Machine-learning estimates, not calculations

## monoclinic HfO2, N_i defect and the P-on-O substitution side by side
ML-HSE06 results
remark: shallow levels aren't counted
thermodynamic charge transition level (+8/+6) from the valence band: 0.28 eV

## 4H-SiC (P63mc), In on C's site next to O on Si's site
ML-HSE06 results
remark: shallow levels aren't counted
thermodynamic charge transition level (+2/+1) from the valence band: 0.42 eV

## m-ZrO2, C_Zr-Fe_i pair
surrogate HSE06 results
remark: shallow levels aren't counted
transition level above valence band (+1/0): 3.36 eV